Estimates for ideal, clean interfaces

## hexagonal YCu5 (10-10) on an orthorhombic distrontium germanide (010) substrate
ML-predicted r2SCAN+rVV10 results
remark: this method failed a lab check: work of separation
interface separation energy: 1.84 J/m²

## P4/mbm Hf3Si2(100) on Pnma Ni2Si(100)
ML-predicted r2SCAN+rVV10 results
interface separation energy: 5.05 J/m²

## I-42d ZnSnP2(110) on I4mm BaSrTi2O6(100) [perovskite (110)]
ML-predicted r2SCAN+rVV10 results
interface separation energy: 0.94 J/m²

## Pnma PtSi(011) on Im-3m Li(100)
ML-predicted r2SCAN+rVV10 results
interface separation energy: 2.22 J/m²

## P63/mmc Nb2AlC(0001) on R-3m Bi2Se3(0001)
ML-predicted r2SCAN+rVV10 results
remark: this method failed a lab check: work of separation
interface separation energy: 3.02 J/m²

## hafnium (0001)/zircon-type yttrium orthovanadate (100)
ML-predicted r2SCAN+rVV10 results
remark: this method failed a lab check: a work of adhesion's change between two substrates
work of interfacial separation per unit area: 2.37 J/m²

## P3121 GeO2(10-10) on Pbcm PbO(100)
ML-predicted r2SCAN+rVV10 results
interface separation energy: 0.84 J/m²

## Fm-3m Fe3Al(100) on P42/mnm ZnSb2O6(100)
ML-predicted r2SCAN+rVV10 results
remark: this method failed a lab check: work of separation
interface separation energy: 3.25 J/m²

## rhombohedral Ge4As2Te7 (0001) on a rhombohedral AgScO2 (0001) substrate
ML-predicted r2SCAN+rVV10 results
interface separation energy: 1.06 J/m²

## cubic KHgF3 (110) on a tetragonal copper indium sulfide (110) substrate
ML-predicted r2SCAN+rVV10 results
interface separation energy: 0.95 J/m²

## cubic germanium (110) on a cubic strontium zirconate (110) substrate
ML-predicted r2SCAN+rVV10 results
interface separation energy: 1.31 J/m²

## tetragonal titanium trialuminide (101) on a tetragonal tantalum phosphide (001) substrate
ML-predicted r2SCAN+rVV10 results
interface separation energy: 4.06 J/m²

## orthorhombic nickel monoboride (010) on a cubic LaMg2 (100) substrate
ML-predicted r2SCAN+rVV10 results
interface separation energy: 2.32 J/m²